InGa3N4(010) (Cm) [wurtzite (11-20)] on a MoS2(0001) (R3m) substrate, coincidence cell 2 | ML-r²SCAN+rVV10 (remark: this method failed a lab check) | ideal work of separation (W_sep): 0.4 J/m²
Mg(10-10) (P63/mmc) on a Cr2AlC(0001) (P63/mmc) substrate | ML-r²SCAN+rVV10 (remark: this method failed a lab check) | ideal work of separation (W_sep): 3.0 J/m²